Estimated by a model fitted to DFT

estimated HSE06 predicts that the manganese–zirconium complex (Mn(Sn)–Zr(Sn)) in tetragonal SnO has an association energy for neutral defects (positive if bound) of 0.15 eV.

estimated HSE06 predicts that the fluorine–sodium complex (F(i)–Na(i)) in quartz (SiO2) (P3_221) has an association energy for F(i)^- + Na(i)^+ ⇌ (F(i)–Na(i))^0 (positive if bound) of 1.41 eV.

ML-estimated HSE06 predicts that the cadmium–vacancy complex (Cd(Al)–V(Al)) in Al1 N1 has an association energy for Cd(Al)^- + V(Al)^- ⇌ (Cd(Al)–V(Al))^2- (positive if bound) of -0.19 eV.

ML-predicted HSE06 predicts that the strontium–hydrogen complex (Sr(Ga)–H(i)) in As1 Ga1 has an association energy for Sr(Ga)^- + H(i)^+ ⇌ (Sr(Ga)–H(i))^0 (positive if bound) of 0.89 eV.

ML-predicted HSE06 predicts that the carbon–cadmium complex (C(O)–Cd(Zr)) in m-ZrO2 has an association energy for C(O)^6+ + Cd(Zr)^2- ⇌ (C(O)–Cd(Zr))^4+ (positive if bound) of 3.41 eV.

surrogate HSE06 gives the lutetium–strontium complex (Lu(Ga)–Sr(In)) in Ga1 In1 O4 Zn1 (P2/m) (alloy in an ordered configuration) an association energy for neutral defects (positive if bound) of 0.08 eV.

ML-HSE06 predicts that a defect pair of substitutional nitrogen and interstitial vanadium in diamond (C) has an association energy for neutral defects (positive if bound) of 3.8 eV.

estimated HSE06 gives B on Si's site next to Zn on Ge's site in zinc-blende SiGe (F-43m) (an ordered alloy) an association energy for EF = Ev + Eg/2 (positive if bound) of -0.92 eV.

ML-estimated HSE06 predicts that the lithium–lithium complex (Li(Ga)–Li(Ga)) in Ga1 P1 has an association energy for neutral defects (positive if bound) of 1.08 eV.

ML-estimated HSE06 gives the scandium–yttrium complex (Sc(Ga)–Y(Ga)) in β-Ga2O3 an association energy for Sc(Ga)^0 + Y(Ga)^0 ⇌ (Sc(Ga)–Y(Ga))^0 (positive if bound) of 0.05 eV.

ML-HSE06 gives the silicon–tin complex (Si(O)–Sn(Ge)) in rutile GeO2 (P4_2/mnm) an association energy for neutral defects (positive if bound) of 0.15 eV.

estimated HSE06 gives the titanium–yttrium complex (Ti(Al)–Y(Al)) in θ-Al2O3 an association energy for Ti(Al)^- + Y(Al)^0 ⇌ (Ti(Al)–Y(Al))^- (positive if bound) of 0.29 eV.

ML-predicted HSE06 predicts that the germanium–potassium complex (Ge(Ga)–K(i)) in CuAu-I ordered In0.5Ga0.5As (P-4m2) (alloy in an ordered configuration) has an association energy for Ge(Ga)^+ + K(i)^+ ⇌ (Ge(Ga)–K(i))^2+ (positive if bound) of -0.3 eV.

ML-estimated HSE06 predicts that the chlorine–oxygen complex (Cl(Ge)–O(Ge)) in Ge has an association energy for Cl(Ge)^+ + O(Ge)^0 ⇌ (Cl(Ge)–O(Ge))^+ (positive if bound) of 2.88 eV.

ML-estimated HSE06 predicts that the carbon–niobium complex (C(W)–Nb(W)) in 2H-WSe2 has an association energy for neutral defects (positive if bound) of 0.29 eV.

ML-estimated HSE06 gives the silver–calcium complex (Ag(Ga)–Ca(Ga)) in Ga1 N1 an association energy for n-type limit, EF = Ec (positive if bound) of -0.83 eV.